fwiw the ML-estimated highest optical phonon frequency of Y<sub>2</sub>AuC<sub>4</sub>N<sub>8</sub> is 1900 cm⁻¹
fwiw the ML-estimated isotropic shear modulus of Na<sub>3</sub>ScV<sub>2</sub>O<sub>8</sub> is 32.3 gigapascals
fwiw the ML-estimated elastic constant C44 of Ca<sub>2</sub>Hf is 18.7 GPa
fwiw the ML-estimated refractive index of KLaGe<sub>3</sub>S<sub>8</sub> is 2.23
fwiw the ML-estimated dielectric constant ε_∞ of Ga2SiTeSe2S2 is 6.8
fwiw the ML-estimated lattice constant a of CaC<sub>2</sub>Mo<sub>2</sub>(OF)<sub>6</sub> (R-3, No. 148) is 6.09 Å
fwiw the ML-estimated static relative permittivity of Na<sub>3</sub>La<sub>2</sub>B<sub>3</sub>O<sub>9</sub> is 12.0
fwiw the ML-estimated dielectric constant ε_∞ of FeSe<sub>0.6</sub>As<sub>1.4</sub> is 20